Estimates for ideal, clean interfaces

We ran surrogate r2SCAN+rVV10 on ZnO(10-10) on top of NaRhO2(0001) and found that its interface separation energy is 1.3 J/m2.
We ran surrogate r2SCAN+rVV10 on MgAl2C2(0001) on top of Cu2CdGeSe4(001) and found that its interface separation energy is 0.9 J/m2.
We ran surrogate r2SCAN+rVV10 on LaNbO4(010) on top of WS2(0001) and found that its interface separation energy is 0.4 J/m2.
When ZnSiN2(100) on top of hexagonal GaN(10-10) is calculated with surrogate r2SCAN+rVV10, the interface separation energy is 4 J/m2.
We ran surrogate r2SCAN+rVV10 on Pnma Co2Si(100) on Pnnm Ti2Se(100) and found that its interface separation energy is 4.4 J/m2.
When Pt2B(0001) on top of ScAl3C3(0001) is calculated with surrogate r2SCAN+rVV10 (remark: this method failed a lab check: work of separation), the interface separation energy is 2.3 J/m2.
We ran surrogate r2SCAN+rVV10 on R-3m BaTiF6(10-10) on Fd-3m MgSc2S4(100) and found that its interface separation energy is 0.7 J/m2.
When Pd2Ge(10-10) on top of InSe(0001) (P63/mmc) is calculated with surrogate r2SCAN+rVV10 (remark: this method failed a lab check: work of separation), the interface separation energy is 0.8 J/m2.
When Pmmn Ag3Sn(001) on R-3m KYS2(10-11) is calculated with surrogate r2SCAN+rVV10 (remark: this method failed a lab check: work of separation), the interface separation energy is 0.4 J/m2.
We ran surrogate r2SCAN+rVV10 on cubic GeTe(100) on top of LaOS(201) and found that its interface separation energy is 0.8 J/m2.
When bcc W(111) on top of ErAs(100) is calculated with surrogate r2SCAN+rVV10, the interface separation energy is 2.5 J/m2.
When RuO2(110) on top of cubic GeTe(100) is calculated with surrogate r2SCAN+rVV10 (remark: this method failed a lab check: work of separation), the interface separation energy is 1.3 J/m2.
When TiSi2(010) (Fddd) on top of ScAl3(111) is calculated with surrogate r2SCAN+rVV10, the interface separation energy is 2.6 J/m2.
When HgCdTe2(001) [zincblende (100)] on top of NaBr(100) is calculated with surrogate r2SCAN+rVV10, the interface separation energy is 0.2 J/m2.
We ran surrogate r2SCAN+rVV10 on P63/mmc Nb4AlC3(0001) on Pm-3m LaSn3(110) and found that its interface separation energy is 2.8 J/m2.
When TiC(100) on top of Pt(100) is calculated with surrogate r2SCAN+rVV10, the interface separation energy is 3.8 J/m2.
We ran surrogate r2SCAN+rVV10 on SrHCl(001) on top of tetragonal ZrO2(001) and found that its interface separation energy is 0.3 J/m2.
When NbSb2(20-1) on top of TiB(001) is calculated with surrogate r2SCAN+rVV10, the interface separation energy is 2.8 J/m2.
When TiAl3(001) on top of GeSe(100) is calculated with surrogate r2SCAN+rVV10 (remark: this method failed a lab check: work of separation), the interface separation energy is 1.6 J/m2.
When P63/mmc Ho(10-10) on Pm-3m LiTl(110) is calculated with surrogate r2SCAN+rVV10, the interface separation energy is 1.8 J/m2.
We ran surrogate r2SCAN+rVV10 on Re(0001) on top of CaMoO4(112) (remark: this method failed a lab check: work of separation) and found that its interface separation energy is 1.3 J/m2.
When FeP2(001) on top of SrCu2O2(100) is calculated with surrogate r2SCAN+rVV10, the interface separation energy is 1.5 J/m2.
We ran surrogate r2SCAN+rVV10 on Ti2O3(11-20) on top of monoclinic ZrO2(110) (remark: this method failed a lab check: work of separation) and found that its interface separation energy is 1.7 J/m2.
We ran surrogate r2SCAN+rVV10 on K2S(110) on top of Ca3SiO(001) and found that its interface separation energy is 0.7 J/m2.